Surrogate-model predictions

compound; system; theory; result
wurtzite AlN; substitutional I on the N sublattice next to Mn on the Al site; estimated HSE06; complex binding energy for total charge -1 0.96 eV
rutile SnO2; complex of C at a Sn site and Ca on the Sn site; surrogate HSE06; binding energy (positive if they attract) (C_Sn(+1) + Ca_Sn(0) → C_Sn–Ca_Sn(+1)) 1.79 eV